Estimated by a model fitted to DFT

We ran surrogate HSE06 on a nearest-neighbor pair of interstitial N and Ca in place of one Hf atom in HfO2 (space group Pca21) (remark: shallow levels aren't counted) and found that its ε(+2/+1) − E_V is 1.01 eV.
We ran ML-HSE06 on arsenic on the carbon site next to a zinc atom occupying a carbon site in 4H-SiC (remark: shallow levels aren't counted) and found that its +2/+1 level, VBM-referenced is 0.34 eV.
We ran ML-HSE06 on a nearest-neighbor pair of zinc replacing a gallium atom and a Mo_Ga substitution in beta-Ga2O3 (space group C2/m) and found that its neutral-state association energy is 2.68 eV.